Calculated results with some random noise added

Substitutional Ba on the Hf site paired with substitutional Sc on the Hf site in monoclinic HfO2 was studied in approximate HSE06 hybrid DFT (remark: the host may rearrange around Ba_Hf–Sc_Hf(0); the host may rearrange around Ba_Hf–Sc_Hf(-1)), where its transition level above valence band (0/-1) equals 1.04 eV.
Substitutional C on the Al site paired with substitutional Mg on the Al site in corundum (Al2O3) was studied in approximate HSE06 hybrid DFT (remark: C_Al–Mg_Al(-4) has rearranged away from the named sites; the host may rearrange around C_Al–Mg_Al(-4); C_Al–Mg_Al(-4) may not be converged), where its transition level above valence band (-2/-4) equals 7 eV.
Substitutional Si on the Hf site paired with an O vacancy in ZrHfO4 (Pc) (chemically ordered alloy) was studied in approximate HSE06 hybrid DFT (remark: some electrons of Si_Hf(-2) may be the host's own), where its binding energy (positive if they attract) (Si_Hf(-2) + v_O(0) → Si_Hf–v_O(-2)) equals 1.06 eV.
Substitutional N on the C site paired with substitutional P on the Si site in zinc-blende SiC was studied in approximate HSE06 hybrid DFT, where its binding energy (positive if they attract) (between neutral defects) equals -0.14 eV.
C on N's site next to a vacancy of Ga in wurtzite GaN (P63mc) was studied in approximate HSE06 hybrid DFT (remark: C_N–v_Ga(+2) can rearrange into a lower defect; C_N–v_Ga can rearrange into a lower defect), where its binding energy (positive if they attract) (C_N(+1) + v_Ga(+1) → C_N–v_Ga(+2)) equals 5.29 eV.
Au on Si's site next to S on Si's site in diamond cubic Si (Fd-3m) was studied in approximate HSE06 hybrid DFT, where its transition level above valence band (+1/0) equals 0 eV.
Within approximate HSE06 hybrid DFT, substitutional Al on the Zr site paired with substitutional Ta on the Zr site in monoclinic ZrO2 is found to have a binding energy (positive if they attract) (Al_Zr(-1) + Ta_Zr(+1) → Al_Zr–Ta_Zr(0)) of 0.49 eV.
Within approximate HSE06 hybrid DFT, substitutional Cu on the Ga site paired with substitutional Te on the As site in GaAs is found to have a binding energy (positive if they attract) (between neutral defects) of 1.51 eV.